1. Pb₅S₂I₆(131) slab (C2/m): ML-r2SCAN+rVV10 surface energy 0.24 J/m²
2. ZnSb2 (Pna21), (110) surface: ML-r2SCAN+rVV10 surface energy 0.50 J/m²